# Approximate values from a learned model for known or invented materials (not simulated directly)

[ML-DFT (r2SCAN)] BaSn3Mn(CN)6 [P312, no. 149]: effective mass of electrons = 0.73 m_e
[ML-r2SCAN+rVV10] C4H10BeN8O6 [P-1, no. 2]: effective mass of electrons = 12.3 m_e
[ML-DFT (r2SCAN)] ordered CaZnTe0.5Se0.5S [P4/nmm, no. 129]: effective mass of electrons = 0.274 m_e
[ML-DFT (r2SCAN)] Rb3Ta(O2)4 [I-42m, no. 121]: effective mass of electrons = 1.73 m_e
[ML-r2SCAN+rVV10] C14H12O4Mo [Cc, no. 9]: effective mass of electrons = 8.0 m_e
[ML-DFT (r2SCAN)] PtSiO4 [P3]: effective mass of electrons = 2.61 m_e
[ML-r2SCAN+rVV10] CoIn7V8O28 [P1, no. 1]: effective mass of electrons = 5.9 m_e
[ML-DFT (r2SCAN)] ZrSi3Te3Pb4O21 [P-1, no. 2]: effective mass of electrons = 1.09 m_e
[ML-r2SCAN+U] K3Fe5O9 [C2/c, no. 15]: effective mass of electrons = 24.0 m_e
[ML-r2SCAN+rVV10] CaGa2Te4 [I-4, no. 82]: effective mass of electrons = 0.56 m_e
[ML-DFT (r2SCAN)] SrNb2O6 [Pbam]: effective mass of electrons = 1.12 m_e
[ML-r2SCAN+rVV10] Cs2ZnVS4 [Fddd, no. 70]: effective mass of electrons = 8.3 m_e
[ML-DFT (r2SCAN)] Ga4Cr2O9 [P-3c1]: effective mass of electrons = 3.9 m_e
[ML-r2SCAN+rVV10] AgZnBeAlTe4 [P222, no. 16]: effective mass of electrons = 0.33 m_e
[ML-r2SCAN+rVV10] P15H16Cl4S2Sn [C2/c]: effective mass of electrons = 2.68 m_e
[ML-r2SCAN+rVV10] P6H16Cl4B4Pt [P21/c]: effective mass of electrons = 2.9 m_e